ML estimates for possibly hypothetical materials (not calculations).

Q: What does ML-DFT-r2SCAN give for Mg6Ga5Al in Immm, #71?
A: The DOS(E_F) is 0.315 per eV per atom.

Task: estimate the ML-DFT-r2SCAN result for AcRh3Ge2 in P6/mmm, #191.
Answer: DOS(E_F) 0.248 per eV per atom

Q: What does ML-DFT-r2SCAN give for Ba5GeN2 in P-62c, #190?
A: The DOS(E_F) is 0.130 per eV per atom.

Task: estimate the ML-DFT-r2SCAN result for La12Ni36Ge12PtRh3 in P4mm, #99.
Answer: DOS(E_F) 0.61 per eV per atom

Task: estimate the ML-DFT-r2SCAN result for NaLa2Y in R-3m, #166.
Answer: DOS(E_F) 1.00 per eV per atom

Task: estimate the ML-DFT-r2SCAN result for Sc2SnSe in Pmmn, #59.
Answer: DOS(E_F) 0.269 per eV per atom

Q: What does ML-DFT-r2SCAN give for Sr2S4MgGe3 in Cmmm?
A: The DOS(E_F) is 0.087 per eV per atom.

Task: estimate the ML-DFT-r2SCAN result for Mn2Pd3Pb in P4/nmm, #129.
Answer: DOS(E_F) 0.325 per eV per atom

Task: estimate the ML-DFT-r2SCAN result for La6Ru2Ag in C2/m, #12.
Answer: DOS(E_F) 0.88 per eV per atom

Task: estimate the ML-DFT-r2SCAN result for Zr4Al2S in I-42d, #122.
Answer: DOS(E_F) 0.63 per eV per atom

Task: estimate the ML-DFT-r2SCAN result for Zn2CrSiSe3 in C2221.
Answer: DOS(E_F) 0.141 per eV per atom

Q: What does ML-DFT-r2SCAN give for La2Sc3Pd2Al in Cm, #8?
A: The DOS(E_F) is 0.81 per eV per atom.

Q: What does ML-DFT-r2SCAN give for La8P3Te4S in Imma, #74?
A: The DOS(E_F) is 0.395 per eV per atom.

Q: What does ML-DFT-r2SCAN give for Ba2SbZn6Si4 in R-3m, #166?
A: The DOS(E_F) is 0.229 per eV per atom.

Q: What does ML-DFT-r2SCAN give for InNb16C8Zr4Se8 in P-6m2, #187?
A: The DOS(E_F) is 0.341 per eV per atom.

Task: estimate the ML-DFT-r2SCAN result for Ba8In2Bi in C2/m, #12.
Answer: DOS(E_F) 0.488 per eV per atom

Task: estimate the ML-DFT-r2SCAN result for Ca5SrMg6 in Immm, #71.
Answer: DOS(E_F) 0.78 per eV per atom

Task: estimate the ML-DFT-r2SCAN result for Pd9RuAl2 in P4/mmm, #123.
Answer: DOS(E_F) 0.74 per eV per atom

Q: What does ML-DFT-r2SCAN give for PdInGa in F-43m, #216?
A: The DOS(E_F) is 0.369 per eV per atom.

Q: What does ML-DFT-r2SCAN give for Ba4Na3Ag5Sn3Bi2 in P4/mmm?
A: The DOS(E_F) is 0.367 per eV per atom.

Task: estimate the ML-DFT-r2SCAN result for La3Ni2Cu3 in P-62m, #189.
Answer: DOS(E_F) 0.64 per eV per atom

Q: What does ML-DFT-r2SCAN give for ZrTaBi2PO in P4/nmm, #129?
A: The DOS(E_F) is 0.368 per eV per atom.

Q: What does ML-DFT-r2SCAN give for Ca2FeCuAgAu in P1, #1?
A: The DOS(E_F) is 0.484 per eV per atom.

Task: estimate the ML-r²SCAN+rVV10 result for Au2ZnAlSe4 in I-4.
Answer: DOS(E_F) 0.66 per eV per atom